Using InCu<sub>3</sub>S<sub>3</sub>? Its ML-estimated band gap is 1.21 electron volts.
Using Ba<sub>2</sub>NiNa<sub>2</sub>(SeO)<sub>2</sub>? Its ML-estimated volume per atom is 22.0 Å³.
Using Tb(InO2)3? Its ML-estimated band gap is 3.54 electron volts.
Using Rb<sub>4</sub>ZrO<sub>4</sub> (#14)? Its ML-estimated band gap is 3.83 electron volts.
Using V<sub>5</sub>SnB<sub>2</sub>? Its ML-estimated Debye temperature is 538 K.
Using LaGaAu<sub>2</sub> (#225)? Its ML-estimated volume per atom is 21.4 Å³.
Using Ba<sub>3</sub>DyTa<sub>3</sub>O<sub>12</sub>? Its ML-estimated static dielectric constant is 25.6.
Using MnYb2Ge2O? Its ML-estimated compression modulus is 80 GPa.
Using La<sub>0.78</sub>Sc<sub>0.22</sub>H<sub>3</sub>? Its ML-estimated band gap is 2.13 electron volts.
Using Hf<sub>3</sub>GaCN? Its ML-estimated compression modulus is 211 GPa.
Using LuCuP<sub>2</sub> (#129)? Its ML-estimated Debye temperature is 257 K.
Using Cs2Zn5As4 (Cmcm)? Its ML-estimated thermal conductivity is 1.3 W/(m K).